Ru alloyed with B (T = 400 K) by ML-r2SCAN -> ΔG$_{seg}$ at grain boundaries -1.69 eV
RaHf2TiCdO8 (Pa-3), temperature: 300 by ML-r2SCAN -> direction-averaged phonon thermal conductivity of the isotopically pure crystal at 300 K from the Boltzmann transport equation with r2SCAN 2.69 W/m·K